Learned estimates of DFT results for real and hypothetical materials.

With ML-r2SCAN+U, we obtain for Mn<sub>5</sub>Al<sub>2</sub>Cu<sub>2</sub>HgO<sub>15</sub> (P-1, triclinic) a hole eff. mass of 5.5 mₑ.
Calculations on Na<sub>5</sub>Gd<sub>2</sub>Pa<sub>2</sub>CuAg<sub>2</sub>S<sub>12</sub> (P2/m, monoclinic) with ML-r²SCAN yield a hole eff. mass of 1.61 mₑ.
Calculations on Cs<sub>2</sub>WCl<sub>2</sub>F<sub>4</sub> (P2<sub>1</sub>/c, monoclinic) with ML-r2SCAN+U yield a hole eff. mass of 22.4 mₑ.
With ML-r²SCAN, we obtain for calcium indium sulfide (CaIn<sub>2</sub>S<sub>4</sub>) (Cccm, orthorhombic) a hole eff. mass of 0.90 mₑ.
With ML-r2SCAN+U+rVV10, we obtain for MnBeCdPbBr<sub>8</sub> (C2/m, monoclinic) a hole eff. mass of 2.25 mₑ.
Calculations on Cs<sub>9</sub>Ti<sub>2</sub>Cu<sub>3</sub>O<sub>12</sub> (R3m, rhombohedral) with ML-r2SCAN+U yield a hole eff. mass of 16.4 mₑ.
Calculations on Rb<sub>3</sub>BrMo<sub>2</sub>O<sub>8</sub> (C2/c, monoclinic) with ML-r²SCAN yield a hole eff. mass of 15.2 mₑ.
Calculations on Li2Ta3Al3Cu2O9 (R3m) with ML-r2SCAN, averaged at 300 K, over all directions yield a mean hole effective mass m<sub>h</sub>* of 0.91 mₑ.
Calculations on MgV<sub>4</sub>ZnO<sub>12</sub> (R3m, rhombohedral) with ML-r²SCAN yield a hole eff. mass of 5.5 mₑ.
Calculations on Cs2FeCuH6 (P-3m1) with ML-r²SCAN yield a hole eff. mass of 11.6 mₑ.
Calculations on lithium fluoride (LiF) with ML-HSE06 with spin-orbit coupling where it matters, averaged at 300 K yield an average hole effective mass (HSE06) of 3.3 mₑ.
With ML-r2SCAN+rVV10, we obtain for Pb2UCl8 (C2/m) a hole eff. mass of 13.8 mₑ.
Calculations on Ba<sub>4</sub>YZnRuMoO<sub>12</sub> (Pmmn, orthorhombic) with ML-r²SCAN yield a hole eff. mass of 5.2 mₑ.
With ML-r2SCAN+rVV10, we obtain for C<sub>6</sub>H<sub>4</sub>N<sub>2</sub>O<sub>2</sub>S<sub>3</sub> (P2<sub>1</sub>/c, monoclinic) a hole eff. mass of 5.4 mₑ.
Calculations on FrCaH<sub>3</sub> (Pm-3m, cubic) with ML-r²SCAN yield a hole eff. mass of 1.06 mₑ.
Calculations on Ca7H12I2 (P-6) with ML-r²SCAN yield a hole eff. mass of 2.72 mₑ.
With ML-r2SCAN+rVV10, we obtain for Tl4NpS4 (C2/m) a hole eff. mass of 1.27 mₑ.
With an ML model of a calculation of effective masses (r2SCAN on HSE06's structure, without spin-orbit coupling), we obtain for Li2Sc3SnBS9 (P2/c) a mean hole effective mass m<sub>h</sub>* of 1.28 mₑ.
Calculations on RbSi<sub>3</sub>BO<sub>8</sub> (C2, monoclinic) with ML-r²SCAN yield a hole eff. mass of 6.9 mₑ.
With ML-r2SCAN+rVV10, we obtain for C<sub>8</sub>H<sub>9</sub>NS (P2<sub>1</sub>/c, monoclinic) a hole eff. mass of 6.5 mₑ.
Calculations on AcAsO3 (Imma) with ML-r2SCAN+U yield a hole eff. mass of 1.31 mₑ.
Calculations on Rb<sub>3</sub>V<sub>5</sub>O<sub>14</sub> (P31m, trigonal) with ML-r²SCAN yield a hole eff. mass of 4.8 mₑ.
With ML-r2SCAN+rVV10, we obtain for Hf2Sn6GeO18 (P21/m) a hole eff. mass of 2.63 mₑ.
Calculations on Ge2Si5As5 (P2/m) with ML-r2SCAN+rVV10 yield a hole eff. mass of 0.53 mₑ.
With ML-r²SCAN, we obtain for Cs<sub>3</sub>PdH<sub>5</sub> (P4/mbm, tetragonal) a hole eff. mass of 0.80 mₑ.
Calculations on AgIn(CO3)2 (P63/m) with ML-r2SCAN+rVV10 yield a hole eff. mass of 7.6 mₑ.
With ML-r²SCAN, we obtain for Cs<sub>2</sub>Cd<sub>3</sub>Cl<sub>8</sub> (C2/m, monoclinic) a hole eff. mass of 8.0 mₑ.
Calculations on BaCa(BO<sub>3</sub>)Cl (Cm, monoclinic) with ML-r²SCAN yield a hole eff. mass of 3.22 mₑ.
With ML-r²SCAN, we obtain for Sr<sub>2</sub>ZrO<sub>4</sub> (R3, rhombohedral) a hole eff. mass of 7.2 mₑ.
Calculations on C<sub>7</sub>H<sub>7</sub>NO<sub>6</sub>Sr (P-1, triclinic) with ML-r2SCAN+rVV10 yield a hole eff. mass of 9.4 mₑ.
With ML-r²SCAN, we obtain for Mg<sub>3</sub>MnTe<sub>2</sub>Se<sub>8</sub> (P4<sub>1</sub>22, tetragonal) a hole eff. mass of 1.49 mₑ.
Calculations on Mg<sub>2</sub>SbI (Cmcm, orthorhombic) with ML-r2SCAN+rVV10 yield a hole eff. mass of 0.71 mₑ.